1. Mg<sub>8</sub>RhPd<sub>2</sub> (#164): ML-r2SCAN meta-GGA least unscreened plasma energy over polarisations 5.36 eV
2. Ca2Co4InSn3 (Ibam): ML-r2SCAN meta-GGA elastic constant (C12) 41 GPa
3. In<sub>0.3125</sub>Al<sub>0.4375</sub>Ga<sub>0.25</sub>As/InAs on InP(001): ML-HSE06+SOC predicted second layer's gap 0.336 eV
4. Fm-3m Al(110) on Pmn21 Cu2CdSiS4(110): ML-r²SCAN+rVV10 shortest distance across 2.38 Å
5. CuMg4O5 (C2/m): ML-r²SCAN+U net magnetic moment 0.000 μB/atom
6. Li<sub>2</sub>SbVO<sub>6</sub> (#146): ML-r2SCAN meta-GGA minimum lattice thermal conductivity 1.69 W/(m K)
7. Cs3NiO3 (P-1), at 300 K: ML-r²SCAN+U lattice thermal conductivity in 100 nm grains 0.66 W/(m K)
8. ordered PIn<sub>0.5</sub>Al<sub>0.5</sub>S<sub>2</sub> (#121), at 300 K: ML-r²SCAN+rVV10 median free path (heat carriers) 8.4 nm